## Ba4Cu (2 0 1) [Cmce]
ML-r2SCAN+rVV10 results
E_vac − E_F: 2.47 eV

## R-3m Ca2AsI(0001) on Pmmn Cu3Al(100), fit 4
ML-r2SCAN+rVV10 results
remark: this method failed a lab check
work of separation: 0.41 J/m2

## β-(In0.125Ga0.875)2O3/β-Al1.25In0.5Ga0.25O3 heterojunction on β-Al0.75In0.5Ga0.75O3(−201)
an ML model of a dielectric-dependent hybrid + SOC results
remark: this method failed a lab check
electron barrier from β-In0.25Ga1.75O3 into β-Al1.25In0.5Ga0.25O3: 0.70 eV

## amorphous SiO2/HfO2 interface modified by an oxide layer of 75 at.% Y and 25 at.% Cs on a cation basis
ML-DFT-r2SCAN results
remark: a learned potential made the glass; this method failed a lab check; the HfO2 is largely crystalline
shift in threshold voltage: -0.789 V

## ML Bi2Se3 contacted by Mo (110)
ML-r2SCAN+rVV10 with HSE06 band edges results
remark: this method failed a lab check
electron injection barrier: -0.48 eV

## LaNb(VO4)2(SO4) [Cc]
ML-DFT-HSE06 results
predicted E_gap: 3.83 eV

## Os(0001) on SiO2(101) (α-cristobalite structure)
ML-r2SCAN+rVV10 with HSE06 band edges results
electron injection barrier: 4.04 eV

## TiN (001)/SnO2 (110) (rutile type) stack
ML-r2SCAN+rVV10 with HSE06 band edges results
electron injection barrier: -0.60 eV